Q: What does ML-BEEF-vdW, on RPBE's structures give for the CuTe₄Y₅(130) surface in No. 87?
A: The adsorption energy of H by BEEF-vdW is -0.52 eV.

Task: estimate the ML model of the study of adsorption in HSE06 (starting from r2SCAN's structures) result for the CrRh₂Zn(110) surface in No. 225.
Answer: adsorption energy of S by HSE06 -2.26 eV

Q: What does ML-DFT-r2SCAN give for the Ga₃MgScY(0001) surface in No. 166?
A: The adsorption energy of F by r2SCAN is -2.29 eV.

Task: estimate the ML model of the study of adsorption in HSE06+D4 (starting from r2SCAN+rVV10's structures) result for the AlGaTiZn(010) surface in No. 47.
Answer: adsorption energy of CO by HSE06+D4 -1.81 eV

Task: estimate the ML-RPBE result for the (001) surface of CaNa2As2 in P4/nmm.
Answer: adsorption energy of H by RPBE 0.26 eV

Q: What does ML-RPBE give for the AsGa₂Y₅(102) surface in No. 140?
A: The adsorption energy of OH by RPBE is -2.60 eV.

Q: What does ML-BEEF-vdW, on RPBE's structures give for the Ag₇Si₂(010) surface in No. 11?
A: The adsorption energy of H by BEEF-vdW is 0.11 eV.

Q: What does an ML model of the study of adsorption in HSE06+D4 (starting from r2SCAN's structures) give for the (110) surface of Ba2SrB18 in P4/mmm?
A: The adsorption energy of S by HSE06+D4 is -2.89 eV.

Task: estimate the ML model of the study of adsorption in HSE06+D4 (starting from r2SCAN's structures) result for the Sc₂Zn₃(010) surface in No. 63.
Answer: adsorption energy of OH by HSE06+D4 -2.08 eV

Q: What does ML-DFT-r2SCAN give for the CdZr(101) surface in No. 123?
A: The adsorption energy of O by r2SCAN is -2.89 eV.

Q: What does ML-RPBE give for the CoNiSn₃(131) surface in No. 65?
A: The adsorption energy of N by RPBE is 0.55 eV.

Task: estimate the ML-DFT-r2SCAN result for the N₂PSc₄(150) surface in No. 63.
Answer: adsorption energy of O by r2SCAN -3.83 eV